Approximate values from a learned model for real and hypothetical materials (not calculations)

ML-r2SCAN run on Nb12InCu3 (space group Pmmm, no. 47) finished: absorption of a small sphere in water (400 to 700 nm) = 11.4 μm²/μm³
ML-r2SCAN+rVV10 run on Na(110)–MoO2(100) (tugarinovite type) interface (remark: this method failed a lab check) finished: work of adhesion (at most twice the metal's surface energy) = 0.59 J/m²
ML-r2SCAN run on Co5Al4As2 (space group R-3m, no. 166) finished: density = 6.35 g/cm³
ML-r2SCAN+rVV10 with HSE06 band edges run on ZrSiO4(100) [I41/amd]/AlAs(110) [F-43m] junction finished: conduction offset (film less substrate) = 0.49 eV
ML-r2SCAN run on Ga2Au3SeS3 (space group Cmmm, no. 65) finished: formation energy with spin-orbit coupling = -0.34 eV/atom
ML-r2SCAN run on Al5ZnHgAs5S2 (space group R3m, no. 160), at 300 K finished: median free path (heat carriers) = 22.7 nm
ML-r2SCAN+U run on BaPr2CdO5 (space group Immm), (010) surface finished: tensile surface stress averaged over directions = 0.91 N/m
ML-r2SCAN+rVV10 shifted to the HSE06 gap run on Rb4In2S5 (space group P-1, no. 2) finished: onset of direct absorption at 10 per μm = 3.95 eV
ML-r2SCAN run on NiPtCuAu (space group F-43m) finished: spin polarisation of current = 44 %
ML-r2SCAN run on SrY2O4 (space group Fd-3m, no. 227), at 300 K finished: median free path (heat carriers) = 103 nm
ML-r2SCAN run on Ca5Co4Te4Rh3 (space group Cmce, no. 64) finished: cohesive energy = 4.15 eV/atom
ML-HSE06 + SOC run on In0.125Ga0.875As/In0.5625Al0.3125Ga0.125P interface, strained to GaAs (001) finished: predicted second layer's gap = 2.20 eV
ML-r2SCAN run on CuSi2O6 (space group P-31m, no. 162) finished: permittivity at 633 nm (ε2) = 3.4
ML-r2SCAN run on Mn3GeB (space group C2/m) finished: absorption of a small sphere in water (700 to 1350 nm) = 4.70 μm²/μm³
ML-r2SCAN run on Pd2SIn (space group P4/mmm, no. 123) finished: bulk over shear modulus = 4.13
ML-r2SCAN run on Hf3Zn (space group Pm-3m) finished: colour CIELAB (L*) = 82.7
ML-r2SCAN run on Mo3O4 (space group P63/m, no. 176) finished: states at Fermi level = 0.334 per eV per atom
ML-r2SCAN with HSE06 band edges run on ScNiSi/InAs(110) Schottky contact (remark: this method failed a lab check) finished: hole barrier = 0.76 eV
ML-r2SCAN+rVV10 and r2SCAN run on Sn3Sb2Cl12F10 (space group Cmcm) finished: mean longitudinal polar phonon = 29.6 meV
ML-r2SCAN run on Mn2Co2Ni9Ir4W3 (space group Pmmm, no. 47) finished: resistivity times mean free path along best axis = 13.3 ×10⁻¹⁶ Ω m²
ML-HSE06 run on MgAlIO6 (space group P-31c, no. 163) finished: predicted least direct gap with spin-orbit coupling = 4.83 eV
ML-r2SCAN run on Ta4GeBr3 (space group Fmmm) finished: colour CIELAB (L*) = 70.2
ML-r2SCAN with HSE06 band edges run on Sr2SnO4 (space group I4/mmm, no. 139), Sr-site Fe, in the growth that favours it most (remark: further charges may be stable) finished: formation energy with Fermi level at valence band top (charge -1) = 5.80 eV
ML-r2SCAN run on ZrAl6Nb (space group P4/mmm, no. 123) finished: density = 4.31 g/cm³
ML-HSE06 run on RbRuF4 (space group Pmn21, no. 31) finished: predicted least direct gap = 2.50 eV
ML-r2SCAN+rVV10 run on RbBa4P3O (space group I4/mcm, no. 140) finished: predicted least direct gap = 1.45 eV
ML-r2SCAN+U run on Ba4Th2Cu5PdO14 (space group Pmmm, no. 47) finished: net magnetic moment = 0.001 μB/atom
ML-r2SCAN run on Ca2Te (space group Cmcm) finished: mean interband ε2 from 800 to 2500 nm = 9.8
ML-r2SCAN run on LaCdAsO (space group P31m), at 300 K finished: median free path (heat carriers) = 34.3 nm
ML-r2SCAN+rVV10 run on Ag2TiSnS4 (space group Pmn21, no. 31) finished: vibrational free energy (1000 K) = -437 meV/atom
ML-r2SCAN run on Rb2Ca2UO6 (space group C2/m, no. 12), (131) facet finished: filled surface states above valence top = 0.347 eV
ML-r2SCAN+rVV10 run on NiAl(110)–Al2SiO5(001) (andalusite type) interface finished: spacing = 1.91 Å